Task: estimate the ML-r2SCAN meta-GGA result for a dilute Au solute in Hf (space group P63/mmc).
Answer: heat of solution with respect to the pure elemental solute -0.46 eV

Task: estimate the ML-r2SCAN+rVV10 result for the gold(111)/yttrium orthosilicate (001) interface (remark: this method failed a lab check).
Answer: interfacial cleavage energy 0.77 J/m²

Task: estimate the ML model of a learned potential result for Sr0.37Al0.33Si0.3O1.465 glass.
Answer: ρ 3.36 g/cc

Q: What does ML-r2SCAN+rVV10 with HSE06 band edges give for N replacing S (NS) in Sn3SrS4 (space group Pm) (remark: further charges may be stable)?
A: The charge-state transition level (-/0) referenced to the VBM is 0.00 eV.